- diamond(001)/EuSi$_{2}$ interface: ML-r2SCAN specific interfacial energy 3.90 J/m²
- GaN(10-10)/AuSb$_{2}$ interface: ML-r2SCAN specific interfacial energy 1.53 J/m²
- InGaP$_{2}$(001)/Pt$_{3}$Ga interface: ML-r2SCAN specific interfacial energy 0.17 J/m²
- GaN(0001)/LaPd$_{3}$ interface: ML-r2SCAN specific interfacial energy 1.18 J/m²
- InAlP$_{2}$(110)/Sc$_{3}$In interface: ML-r2SCAN specific interfacial energy -1.37 J/m²
- PdGe on GaN(10-10): ML-r2SCAN specific interfacial energy 1.62 J/m²
- RuO2 on Si(110), with segregated Ca: ML-r2SCAN specific interfacial energy -5.13 J/m²
- AlGaN$_{2}$(000-1)/Ni$_{2}$Ge interface: ML-r2SCAN specific interfacial energy 2.14 J/m²
- AlGaAs$_{2}$(001)/ScAu interface: ML-r2SCAN specific interfacial energy 0.05 J/m²
- Ga$_{2}$AsSb(001)/Yb$_{3}$Si$_{5}$ interface: ML-r2SCAN specific interfacial energy 0.27 J/m²
- ZnO(000-1)/ZrIr$_{3}$ interface: ML-r2SCAN specific interfacial energy -0.44 J/m²
- Mo2B on Si(110), with segregated La: ML-r2SCAN specific interfacial energy 0.79 J/m²
- Ge(111)/LaSn$_{3}$ interface: ML-r2SCAN specific interfacial energy 0.18 J/m²
- InAs(001)/AuZn interface: ML-r2SCAN specific interfacial energy 0.62 J/m²
- CdSe(0001)/Pd interface: ML-r2SCAN specific interfacial energy 0.43 J/m²
- O-terminated diamond(001)/ReO$_{3}$ interface: ML-r2SCAN specific interfacial energy -2.86 J/m²
- H-terminated diamond(110)/ZrC interface: ML-r2SCAN specific interfacial energy 0.97 J/m²
- BP(110)/Zr$_{5}$Ge$_{3}$ interface: ML-r2SCAN specific interfacial energy 0.98 J/m²
- Pt on AlAs(001): ML-r2SCAN specific interfacial energy -1.76 J/m²
- LaZn4 on 6H-SiC(000-1): ML-r2SCAN specific interfacial energy 1.70 J/m²
- AlGaN$_{2}$(0001)/Pd$_{2}$As interface: ML-r2SCAN specific interfacial energy 1.41 J/m²
- CdS(000-1)/YNi interface: ML-r2SCAN specific interfacial energy -2.29 J/m²
- ZrMo2 on ZnO(000-1): ML-r2SCAN specific interfacial energy -3.87 J/m²
- SiGe(001)/PtSb interface: ML-r2SCAN specific interfacial energy 0.23 J/m²